A fitted model's guesses.

With ML-DFT-r2SCAN, we obtain for Zr4AlAgC2 (space group Pnnn) a formation energy from the elements of -0.64 eV atom⁻¹.
Calculations on a neutral O vacancy in Sr2WO4S (space group C2/c) (O-rich) with ML-DFT-r2SCAN yield an E_form of 5.45 eV.